Surrogate-model predictions

We ran ML-predicted r2SCAN+rVV10 on CoGa(110) [Pm3̄m] on top of Ta₄N₅(100) [I4/m] and found that its work of separation is 2.4 J/m².